Source of all values: a machine-learned model estimating the named method's output, not calculations or measurements. Some random noise has been added.

Our ML-predicted r2SCAN+rVV10 estimate of the separation energy per unit area (after relaxation, impurity kept on the side that minimizes the energy) for Cu(001) on Mo2N(001) (anti-anatase structure) with an amount of F equivalent to 0.92 ML where the two meet (remark: this method has passed no lab check, and failed one on pairs that react) is 1.8 J/m2.
The table lists the ML-predicted r2SCAN film-substrate work of separation (including relaxation, with the impurity remaining on the surface where it is more stable) for Ir(111) on anti-CdI2-type Ta2C(0001) with an amount of C equivalent to 1/4 ML between them (remark: not checked against measurements) as 5.2 J/m².
The ML-predicted r2SCAN+rVV10 number for the separation energy per unit area (after relaxation, impurity kept on the side that minimizes the energy) of In(101) deposited over H impurities at 5.8e14 cm⁻² on Si2N2O(010) (sinoite structure) (remark: this method failed its lab check) is 0.56 J/m².
ML-predicted r2SCAN puts the relaxed work of separation for Pt(111) in contact with lithium niobate-type LiNbO3(11-20) across an interface containing 12.2 atoms of Si per square nanometre (remark: not checked against measurements) at about 0.52 J/m2.
Applied to the Al3Sc(111)/Ti-ended aluminium diboride-type TiB2(0001) boundary decorated with Si impurities at 3.9e14 cm⁻² (remark: this method has passed no lab check, and failed one on pairs that react), ML-predicted r2SCAN+rVV10 gives the relaxed separation energy per unit area as about 3.3 J/m².
For reference, the ML-predicted r2SCAN+rVV10 film-substrate work of separation (including relaxation, with the impurity remaining on the surface where it is more stable) for β-NaFeO2-type LiGaO2(010) covered first with 1.4e15 C atoms per square centimetre and then with Rh(111) (remark: this method failed a lab check: a work of adhesion's change between two substrates) is about 1.15 J/m².
At the ML-predicted r2SCAN level, the work of separation (relaxed separated slabs minus the joined interface, per unit area, with the impurity on its preferred side) for a layer of CuPd(110) on a substrate of delafossite-type PdCoO2(01-12) with 5.8 Si atoms per square nanometre sandwiched between them (remark: not checked against measurements) is 2.0 J/m2.
